Q: What does ML-r2SCAN+rVV10 with HSE06 band edges give for a rhombohedral In6WO12(0001)/γ-AgI(110) junction, coincidence cell 2?
A: The CBO (film − the substrate) is -0.80 eV.